Estimates for ideal, clean interfaces

compound; functional; remark; work of interfacial separation [J/m2]
Nb3Te(110) (Pm-3n)/CaF2(110) (Fm-3m) interface; ML-r2SCAN+rVV10; this method failed a lab check: work of separation; 1.07